Machine-learning estimates, not calculations

Q: What does ML-r²SCAN+rVV10 give for hexagonal Zr (10-10)/cubic LiGa (100)?
A: The work of separation (WoS) is 2.4 J/m2.

Task: estimate the ML-r²SCAN+rVV10 result for cubic RuAl (100)/cubic Mg<sub>3</sub>NF<sub>3</sub> (100) (remark: this method failed a lab check: work of separation).
Answer: work of separation (WoS) 2.8 J/m2

Q: What does ML-r²SCAN+rVV10 give for trigonal Sc<sub>2</sub>C (0001)/orthorhombic CoAsS (010) (remark: this method failed a lab check: work of separation)?
A: The work of separation (WoS) is 3.2 J/m2.

Q: What does ML-r²SCAN+rVV10 give for Pnma ZrPtGe(001) on Fd-3m YNi2(111)?
A: The work of separation (WoS) is 3.4 J/m2.

Q: What does ML-r²SCAN+rVV10 give for cubic AlP (110)/tetragonal ZnF<sub>2</sub> (110)?
A: The work of separation (WoS) is 1.6 J/m2.

Task: estimate the ML-r²SCAN+rVV10 result for Fm-3m Rh(111) on P3121 IrGe4(0001).
Answer: work of separation (WoS) 3.7 J/m2

Task: estimate the ML-r²SCAN+rVV10 result for I41/a CaZnF4(101) on P31c Ge3N4(10-10).
Answer: work of separation (WoS) 1.2 J/m2

Q: What does ML-r²SCAN+rVV10 give for cubic Co (110)/rhombohedral RbPrSe<sub>2</sub> (0001) (remark: this method failed a lab check: work of separation)?
A: The work of separation (WoS) is 0.4 J/m2.

Q: What does ML-r²SCAN+rVV10 give for R-3m PdCoO2(01-12) on Pnnm OsAs2(010) (remark: this method failed a lab check: work of separation)?
A: The work of separation (WoS) is 1.5 J/m2.

Q: What does ML-r²SCAN+rVV10 give for tetragonal TiH<sub>2</sub> (112)/monoclinic In<sub>2</sub>Ge<sub>2</sub>O<sub>7</sub> (110) (remark: this method failed a lab check: work of separation)?
A: The work of separation (WoS) is 2 J/m2.

Task: estimate the ML-r²SCAN+rVV10 result for cubic PtAl (100)/tetragonal Zr<sub>3</sub>Ge (100).
Answer: work of separation (WoS) 3.1 J/m2

Q: What does ML-r²SCAN+rVV10 give for orthorhombic LiC (011)/cubic ScNiSb (110)?
A: The work of separation (WoS) is 1 J/m2.

Q: What does ML-r²SCAN+rVV10 give for I4/mmm NbPd3(101) on Cmce Ga(111)?
A: The work of separation (WoS) is 3.4 J/m2.

Task: estimate the ML-r²SCAN+rVV10 result for cubic Ir (111)/tetragonal Ni<sub>2</sub>B (101).
Answer: work of separation (WoS) 4.9 J/m2

Task: estimate the ML-r²SCAN+rVV10 result for tetragonal TaMoN (001)/tetragonal Bi<sub>2</sub>O<sub>2</sub>Te (101) (remark: this method failed a lab check: work of separation).
Answer: work of separation (WoS) 0.9 J/m2

Q: What does ML-r²SCAN+rVV10 give for trigonal Ta<sub>2</sub>N (11-2-1)/tetragonal FePd (101)?
A: The work of separation (WoS) is 3.7 J/m2.

Task: estimate the ML-r²SCAN+rVV10 result for P63/mmc AuSn(0001) on Fm-3m TiC(100).
Answer: work of separation (WoS) 1.9 J/m2

Task: estimate the ML-r²SCAN+rVV10 result for cubic Ni<sub>3</sub>Si (111)/tetragonal CuAl<sub>2</sub> (110).
Answer: work of separation (WoS) 3.9 J/m2

Task: estimate the ML-r²SCAN+rVV10 result for cubic ScAl<sub>3</sub> (100)/cubic HfO<sub>2</sub> (111) (remark: this method failed a lab check: work of separation).
Answer: work of separation (WoS) 1.1 J/m2

Task: estimate the ML-r²SCAN+rVV10 result for cubic NdZn (100)/cubic Ag (110).
Answer: work of separation (WoS) 2.2 J/m2

Q: What does ML-r²SCAN+rVV10 give for R-3c IrF3(01-12) on I41/a BaMoO4(101)?
A: The work of separation (WoS) is 0.5 J/m2.

Q: What does ML-r²SCAN+rVV10 give for rhombohedral KErTe<sub>2</sub> (0001)/orthorhombic YScO<sub>3</sub> (001)?
A: The work of separation (WoS) is 0.4 J/m2.

Task: estimate the ML-r²SCAN+rVV10 result for rhombohedral CsICl<sub>2</sub> (12-32)/tetragonal La<sub>2</sub>O<sub>2</sub>Te (101).
Answer: work of separation (WoS) 0.7 J/m2

Q: What does ML-r²SCAN+rVV10 give for P63/mmc Nb2GaC(0001) on P21/c La2SiO5(010) (remark: this method failed a lab check: work of separation)?
A: The work of separation (WoS) is 1.5 J/m2.